Machine-learning estimates, not calculations

Fm-3m Au(100) on Fm-3m ErSb(100) | estimated r2SCAN+rVV10 | interfacial work of separation: 1.78 J m-2
tetragonal HfH2 (101) grown on AlB2-type ThNi2 (10-10) | estimated r2SCAN+rVV10 | interfacial work of separation: 3.14 J m-2
tetragonal CuAl2 (110) grown on NaCl-type PaN (111) | estimated r2SCAN+rVV10 | interfacial work of separation: 3.03 J m-2
face-centered cubic Au (110) grown on tetragonal Ta4N5 (100) | estimated r2SCAN+rVV10 | interfacial work of separation: 2.17 J m-2
Ca (001)–CaF2 (110) (fluorite type) interface | estimated r2SCAN+rVV10 (remark: this method failed a lab check: a work of adhesion's change between two substrates) | interfacial work of separation: 0.6 J m-2
α-BaCu2Se2 (001) grown on cubic CeO2 (111) | estimated r2SCAN+rVV10 | interfacial work of separation: 0.84 J m-2
hexagonal NbSe2 (0001) grown on hexagonal Dy (10-10) | estimated r2SCAN+rVV10 | interfacial work of separation: 2.39 J m-2
Ga (010)–ZnGa2O4 (001) (spinel type) interface | estimated r2SCAN+rVV10 (remark: this method failed a lab check: a work of adhesion's change between two substrates) | interfacial work of separation: 1.34 J m-2
CoAl (110)–Ta2Si (101) (CuAl2 type) interface | estimated r2SCAN+rVV10 (remark: this method has passed no lab check, and failed one on pairs that react) | interfacial work of separation: 3.87 J m-2
hexagonal AlB2 (10-12) grown on cubic HfPdSn (110) | estimated r2SCAN+rVV10 (remark: this method failed a lab check: work of separation) | interfacial work of separation: 2.78 J m-2
tetragonal Y2BiO2 (101) grown on trigonal Co2AlSi2 (0001) | estimated r2SCAN+rVV10 | interfacial work of separation: 1.61 J m-2
Fd-3m TiW(110) [bcc (110)] on Cc Ga2Se3(010) | estimated r2SCAN+rVV10 (remark: this method failed a lab check: work of separation) | interfacial work of separation: 2.4 J m-2
Pm-3m Ni3Si(100) on P2/c InNbO4(11-1) | estimated r2SCAN+rVV10 (remark: this method failed a lab check: work of separation) | interfacial work of separation: 1.98 J m-2
hexagonal VB2 (10-11) grown on tetragonal Sn (110) | estimated r2SCAN+rVV10 | interfacial work of separation: 1.55 J m-2
cubic RbF (100) grown on cubic IrP3 (100) | estimated r2SCAN+rVV10 | interfacial work of separation: 0.26 J m-2
cubic Nb3Sn (111) grown on tetragonal PdHg (110) | estimated r2SCAN+rVV10 | interfacial work of separation: 2.79 J m-2